Within ML-r2SCAN+rVV10, Y6Se5 (C2/m) is found to have an elastic shear modulus of 36.9 GPa.